Machine-learning estimates, not calculations

[estimated r2SCAN+rVV10] Hf2Ge(101)/ScNi2(111) interface: ideal work of separation (W_sep) = 3.76 J/m2
[estimated r2SCAN+rVV10] NaMgAs(001)/NbRuSb(100) interface: ideal work of separation (W_sep) = 1.11 J/m2
[estimated r2SCAN+rVV10] Na2S(111)/orthorhombic perovskite BaTiO3(010) interface: ideal work of separation (W_sep) = 0.45 J/m2
[estimated r2SCAN+rVV10] NbPd3(001)/YB6(110) interface: ideal work of separation (W_sep) = 3.96 J/m2
[estimated r2SCAN+rVV10] LaCd(100)/BaTi2O5(001) interface (remark: this method failed a lab check: work of separation): ideal work of separation (W_sep) = 1.41 J/m2
[estimated r2SCAN+rVV10] Pm-3m TmTl(110) on Cmce P(010) (remark: this method failed a lab check: work of separation): ideal work of separation (W_sep) = 1.56 J/m2
[estimated r2SCAN+rVV10] Pnma CoB(210) on Pm-3m YB6(110): ideal work of separation (W_sep) = 3.31 J/m2
[estimated r2SCAN+rVV10] Pt(111) on Mo2N(001) (anti-anatase structure) (remark: this method has passed no lab check, and failed one on pairs that react): separation work = 3.97 J/m2